Compound	Space group	System	Functional	Remark	Result
Ca2SnO4	Pbam	P on O's site, in the growth that favours it most	ML-r²SCAN with HSE06 band edges	further charges may be stable	formation energy ΔE_f with the Fermi level at the center of the bandgap 4.48 eV
ScSeCl	Pmn21, #31	-	ML-r²SCAN+rVV10	-	hole mass 0.62 m_0